amorphous Zr54Sr46 oxynitride with 16% N / ML-r2SCAN (remark: a learned potential made the glass) / low-frequency dielectric constant 17.7
scandium zirconium nitride (Sc5Zr4N10) (space group C2/m, No. 12), neutral nitrogen vacancy (V_N), N-rich chemical potentials / ML-r2SCAN / defect formation energy 3.41 eV
ZnPrSbO (space group P4/nmm, No. 129) / ML-HSE06 / ε_inf 9.7
scandium titanium nitride (ScTi4N4) (space group I4/m, No. 87) / ML-r2SCAN / G 150 GPa